ML estimates for possibly hypothetical materials:

crystal	space group	theory	static dielectric constant ε0
Sr3TiO5	#140	ML-r2SCAN meta-GGA	19.7
phenakite-type FLiBe	-	ML-r2SCAN meta-GGA	4.18
ordered K0.5Na0.5MgH3	#155	ML-r2SCAN meta-GGA	8.7
MnTe2S6	#5	ML-r2SCAN+rVV10 and HSE06	21.4